Crystal & Space group & Theory & C33 [GPa] \\
\hline
LiORb & I4/mmm, no. 139 & ML-r2SCAN meta-GGA & 57 \\
CaN2Zr & R-3m, no. 166 & ML-r2SCAN meta-GGA & 349 \\
BaN4SiW & P63, no. 173 & ML-r2SCAN meta-GGA & 158 \\
Ca2LaZn12Ga2Co6O & P4mm & ML-r2SCAN meta-GGA & 129 \\
Ca5Ga2Pd & I4/mcm, no. 140 & ML-r2SCAN meta-GGA & 46 \\
La2InNi2B4 & R-3m & ML-r2SCAN meta-GGA & 181 \\
F2Mg & P42/mnm, no. 136 & ML-r2SCAN meta-GGA & 233 \\
C4H8N2O3 & P21 & ML-r2SCAN+rVV10 & 40 \\
AuLa2Rb3S4 & P21/c, no. 14 & ML-r2SCAN and PBEsol+U & 53 \\
BeMg5S5Se3Zn2 & C2, no. 5 & ML-r2SCAN+rVV10 & 93 \\
CoInZn4 & R-3, no. 148 & ML-r2SCAN meta-GGA & 152 \\
Mn6Sn9Se15S5 & Cm & ML-r2SCAN+rVV10 & 65 \\
Ga2Ir17Sn2Y11 & I4/mmm, no. 139 & ML-r2SCAN meta-GGA & 245 \\
Ba2Mn4O8Tm & Cmmm, no. 65 & ML-r2SCAN meta-GGA & 196 \\
Rh2FeTeO6 & P1 & ML-r2SCAN+U & 223 \\
BiBr3 & R-3, no. 148 & ML-r2SCAN+rVV10 & 21 \\
GaO4Rb2Tl & Cm, no. 8 & ML-r2SCAN meta-GGA & 87 \\
Ag2AuPd3 & P4/mmm, no. 123 & ML-r2SCAN meta-GGA & 170 \\
LaCuIr & Imma & ML-r2SCAN meta-GGA & 175 \\
Co3Au4 & I4/mmm & ML-r2SCAN meta-GGA & 191 \\
In4MnS8Sn & R3m, no. 160 & ML-r2SCAN meta-GGA & 107 \\
Ca4Cu3Mg & Pmm2 & ML-r2SCAN meta-GGA & 49 \\
CsBe2(GaO3)F2 & R32 & ML-r2SCAN meta-GGA & 63 \\
Ca4Au5Sn3 & Cm & ML-r2SCAN meta-GGA & 104 \\
Cu2NiSi & Cmce, no. 64 & ML-r2SCAN meta-GGA & 278 \\
Rh4InCu3 & Pm & ML-r2SCAN meta-GGA & 290 \\
Mg2NPb & P63/mmc, no. 194 & ML-r2SCAN meta-GGA & 143 \\
AgCa2Cs2CuSc2 & P-4m2, no. 115 & ML-r2SCAN meta-GGA & 24 \\
Br3Cl3Cs2H4O18 & C2/c, no. 15 & ML-r2SCAN meta-GGA & 25 \\
LaGaRuGe2 & I-4m2 & ML-r2SCAN meta-GGA & 177 \\
BaCu2BiSb & P4/nmm & ML-r2SCAN+rVV10 & 98 \\
Rb4Au3Ga & Pmm2 & ML-r2SCAN meta-GGA & 24 \\